formula & symmetry & functional & predicted Eg [eV] \\
\hline
triclinic (MnO)2(C2O4)(OH)2·2H2O & #2 & ML-HSE06 & 3.22 \\
hexagonal Ca5CuP2 & #194 & ML-HSE06 & 0.00 \\
orthorhombic LaY3Sb4 & #65 & ML-HSE06 & 0.00 \\
rhombohedral Sr2Ti7O16 & #148 & ML-HSE06 & 4.10 \\
trigonal Al5Rh(BO3)6 & #147 & ML-HSE06 & 4.60 \\
rhombohedral AcCoH6 & #166 & ML-HSE06 & 3.57 \\
orthorhombic K4NaNiO3 & #71 & ML-HSE06 & 2.59 \\
monoclinic Ca3MgNp2N6 & #12 & ML-HSE06 & 1.74 \\
monoclinic N7H9FO2 & #15 & ML-HSE06 & 4.69 \\
tetragonal CsLiTeO4 & #82 & ML-HSE06 & 4.98 \\
Na3CeNp2N6 & C2/m & ML-HSE06 & 2.04 \\
monoclinic CaMg2Cd5Te8 & #5 & ML-HSE06 & 2.23 \\
monoclinic Na2CaB2O5 & #15 & ML-HSE06 & 5.85 \\
Sr2MgSnS5 & Cmc21 & ML-HSE06 & 1.62 \\
AuVO4 & C2/c & ML-GW (G₀W₀@r²SCAN) & 3.36 \\
YTi8Sn2Te11 & C2 & ML-HSE06 & 0.18 \\
monoclinic ZnNbSe5 & #11 & ML-HSE06 & 0.00 \\
tetragonal La2Cu2AsO2Te & #99 & ML-HSE06 & 0.00 \\
tetragonal Ca4La2H15Ir3 & #107 & ML-HSE06 & 0.73 \\
SnVS2 & P63/mmc & ML-HSE06 & 0.00 \\
tetragonal V9Ni3Ge9Mo2C & #123 & ML-HSE06 & 0.00 \\
rhombohedral Na6Li2MnO6 & #148 & ML-HSE06 & 3.54 \\
tetragonal CaAg2O4 & #88 & ML-HSE06 & 2.53 \\
triclinic MnCuO4 & #2 & ML-HSE06 & 1.75 \\
NaLiSi2S2N2 & P-1 & ML-HSE06 with spin-orbit coupling & 4.66 \\
orthorhombic MgCdSe2 & #31 & ML-G0W0 with spin-orbit coupling & 2.92 \\
cubic Sr4TlZn3 & #217 & ML-HSE06 & 0.00 \\
CaZnIn4As2P2 & P-1 & ML-GW (G₀W₀@r²SCAN) & 0.88 \\
rhombohedral Bi2AsSe & #166 & ML-HSE06 & 0.00 \\
tetragonal Ca3Y2Sc4Ti3Pt6 & #123 & ML-HSE06 & 0.00 \\
triclinic Cs(N2O3)(NO3) & #1 & ML-HSE06 & 3.83 \\
tetragonal Te3W3SeS2 & #107 & ML-HSE06 & 0.14 \\